Estimates for ideal, clean interfaces

## rhombohedral Ti₅Al₂C₃ (0001)/cubic YB₁₂ (110)
ML-r2SCAN+rVV10 results
W_sep: 5.5 J/m2

## cubic YSe (100)/scheelite-type SrZnF₄ (001)
ML-r2SCAN+rVV10 results
remark: this method failed a lab check: work of separation
W_sep: 0.9 J/m2

## hexagonal Ti₂AlC (0001)/orthorhombic Pd₃S (111)
ML-r2SCAN+rVV10 results
W_sep: 4.6 J/m2

## monoclinic In₆S₇ (101)/rhombohedral MgAl₂Se₄ (0001)
ML-r2SCAN+rVV10 results
W_sep: 0.2 J/m2

## rhombohedral NiS (11-20)/tetragonal PbTiO₃ (100)
ML-r2SCAN+rVV10 results
remark: this method failed a lab check: work of separation
W_sep: 0.6 J/m2

## hexagonal SrAg₅ (0001)/rhombohedral Y₂C (0001)
ML-r2SCAN+rVV10 results
W_sep: 2.2 J/m2

## hexagonal Hf₅Ge₃ (10-10)/Th3P4-type Th₃Sb₄ (110)
ML-r2SCAN+rVV10 results
remark: this method failed a lab check: work of separation
W_sep: 2.4 J/m2

## rock-salt ThP (100)/Heusler Co₂MnSn (100)
ML-r2SCAN+rVV10 results
W_sep: 3.5 J/m2

## P63/mcm Ti5Si3(10-10) on I41/a BaWO4(101)
ML-r2SCAN+rVV10 results
remark: this method failed a lab check: work of separation
W_sep: 1.1 J/m2

## tetragonal Sn (110)/hexagonal CaAgP (10-10)
ML-r2SCAN+rVV10 results
remark: this method failed a lab check: work of separation
W_sep: 1.5 J/m2

## tetragonal WB (001)/rhombohedral Ti₅Al₂C₃ (0001)
ML-r2SCAN+rVV10 results
W_sep: 5.3 J/m2

## orthorhombic TiSi (001)/rhombohedral BaSnF₆ (11-20)
ML-r2SCAN+rVV10 results
remark: this method failed a lab check: work of separation
W_sep: 1 J/m2

## Pnma Ni3B(010) on I4/mcm Fe2B(101)
ML-r2SCAN+rVV10 results
W_sep: 4.7 J/m2

## hexagonal C (0001)/GaSe (0001) [P6₃/mmc]
ML-r2SCAN+rVV10 results
remark: this method failed a lab check: work of separation
W_sep: 0.3 J/m2

## monoclinic TaSe₃ (001)/cubic MgPd (100)
ML-r2SCAN+rVV10 results
W_sep: 1.6 J/m2

## rhombohedral RbDyO₂ (10-14)/rhombohedral CdCl₂ (0001)
ML-r2SCAN+rVV10 results
W_sep: 0.4 J/m2

## cubic Ni₃Ge (100)/stannite Ag₂ZnSnS₄ (001)
ML-r2SCAN+rVV10 results
remark: this method failed a lab check: work of separation
W_sep: 3 J/m2

## Pnma TiB(001) on Fm-3m MgSe(100)
ML-r2SCAN+rVV10 results
remark: this method failed a lab check: work of separation
W_sep: 1.4 J/m2

## F-43m BeSe(111)A on P42/nmc ZrO2(101)
ML-r2SCAN+rVV10 results
W_sep: 1.8 J/m2

## fcc Co (111)/cubic ZrB₁₂ (111)
ML-r2SCAN+rVV10 results
W_sep: 5.6 J/m2

## P63/mmc Zr(10-11) on P4/nmm PrOI(001)
ML-r2SCAN+rVV10 results
remark: this method failed a lab check: work of separation
W_sep: 0.7 J/m2

## P-4m2 AlInAs2(001) [zincblende (100)] on P4mm BaTiO3(110)
ML-r2SCAN+rVV10 results
W_sep: 0.8 J/m2

## CrB-type NiB (010)/TaN (11-20) [P-6m2]
ML-r2SCAN+rVV10 results
W_sep: 3.5 J/m2

## I41md NbP(001) on P-3m1 SrMg2Bi2(10-11)
ML-r2SCAN+rVV10 results
remark: this method failed a lab check: work of separation
W_sep: 1.9 J/m2

## D022 NbGa₃ (101)/hexagonal Li₃P (0001)
ML-r2SCAN+rVV10 results
remark: this method failed a lab check: work of separation
W_sep: 1.3 J/m2

## hexagonal NbSi₂ (10-10)/orthorhombic KO (110)
ML-r2SCAN+rVV10 results
remark: this method failed a lab check: work of separation
W_sep: 1.9 J/m2

## orthorhombic KO (111)/cubic GaAs (111)B
ML-r2SCAN+rVV10 results
W_sep: 0.9 J/m2

## Heusler Co₂MnSn (100)/tetragonal Ba₂Nb₅O₉ (001)
ML-r2SCAN+rVV10 results
W_sep: 2.9 J/m2

## L12 CuAu₃ (110)/hexagonal CaIn₂P₂ (10-10)
ML-r2SCAN+rVV10 results
remark: this method failed a lab check: work of separation
W_sep: 1.3 J/m2

## fcc Th (111)/cubic SnTe (100)
ML-r2SCAN+rVV10 results
remark: this method failed a lab check: work of separation
W_sep: 2.1 J/m2

## Fm-3m GeTe(100) on P4/nmm BaHCl(001)
ML-r2SCAN+rVV10 results
W_sep: 0.4 J/m2

## Ir(111) on OsO2(101) (rutile structure)
ML-r2SCAN+rVV10 results
remark: this method has passed no lab check, and failed one on pairs that react
W_sep: 2.5 J/m2